FrPbSn$_{6}$O$_{8}$ (Pm-3) by ML-DFT-PBEsol => G 17.2 GPa
Zn(0001)/Sr-terminated orthorhombic perovskite-structured SrZrO$_{3}$(101) stack by ML-r2SCAN+rVV10 with HSE06 band edges => n-SBH 1.76 eV
Mn$_{18}$NbFe$_{2}$Cu$_{3}$B$_{12}$(12-1) surface (Pm) by ML-DFT-r2SCAN => specific surface energy 2.45 J/m^2
a-(Ta$_{2}$O$_{5}$)$_{0.61}$(Y$_{2}$O$_{3}$)$_{0.39}$ by ML-DFT-HSE06 (remark: a learned potential made the glass) => predicted electronic band gap taking tail states into account 4.83 eV